Rough figures, taken from calculations and perturbed at random.

Our approximate r2SCAN (VASP, on a learned potential's structure, cutoff ev: 450, mesh ang: 32, semicore: True) estimate of the grain boundary segregation energy per defect for a (11-24) GB in Ru with S inserted in interstice 2 is about -1.67 eV.
The predicted E_bind (energy released on pairing) for neutral defects for a complex of a substitutional Ti impurity at the Si site and a substitutional Ge impurity at the Si site (TiSi–GeSi) in beta-silicon nitride (#176), using approximate HSE06, is 0.09 eV.
Result for a complex of a substitutional Ti impurity at the Si site and a substitutional As impurity at the Si site (TiSi–AsSi) in 4H-silicon carbide (#186), approximate r²SCAN level, energy of the lowest-lying structure found with net charge +1 and pair distance 4.36 Å, referenced to the closest pair: about 0.06 eV.
Turning to the junction formed by a layer of Ge on (001)-oriented Si, the approximate HSE06 VBO (Ge relative to Si) amounts to about 0.9 eV.
As for H as an interstitial at the interface of Al0.25Ga0.75As on GaAs(001) (1.56×10¹⁴ per cm²), the energy difference, interfacial interstitial minus principal interface site with approximate r²SCAN comes out at about 0.05 eV.
The approximate HSE06 data give the E_bind (energy released on pairing) for EF at the CBM for Cl on Te's site next to Ga on Cd's site in zinc-blende CdTe (F-43m) as -0.08 eV.
System: P3121 GeO2(10-10) on Pca21 ZrO2(210); functional: approximate r2SCAN+rVV10 with HSE06 band edges; CBO (GeO2 relative to ZrO2): -1.28 eV.
Here the migration barrier for 3D diffusion for vacancy-assisted diffusion of substitutional N on C sites in diamond-cubic carbon (singly negative, unpaired electrons: 2) (remark: If the spin changes on the way, to 0 unpaired electrons, the barrier in r2SCAN could be as low as 5.76 eV; If the spin changes on the way, to 0 unpaired electrons, the barrier in HSE06 could be as low as 6.05 eV, or lower if opposite spins part) is given by approximate r²SCAN as about 6.80 eV.
The approximate HSE06 prediction for the E_bind (energy released on pairing) for V_Al^3- + V_O^2+ → (V_Al-V_O)^- of a complex of an O-site vacancy and an Al-site vacancy (VO–VAl) in rhombohedral perovskite lanthanum aluminate is about 1.42 eV.
In approximate r²SCAN, the free energy of solute segregation to grain boundaries associated with the La impurity in Au at T = 750 K is about -0.97 eV.
For reference, the approximate r²SCAN migration barrier for 3D diffusion for Mn migration by the interstitial mechanism in AlAs (F-43m, zinc-blende, charge +2, unpaired electrons: 5) is about 0.64 eV.
We consider a vertical CaI2/MoSi2N4 heterostructure of monolayers, for which the approximate r2SCAN+rVV10 with HSE06 band edges CBO (CaI2 relative to MoSi2N4) is about 0.69 eV.
The n-type SBH for a PaAs (100)/SrMg2Sb2 (0001) Schottky contact (remark: this method failed a lab check: a barrier's change between two metals on one substrate), according to approximate r2SCAN+rVV10 with HSE06 band edges, is about 0.8 eV.
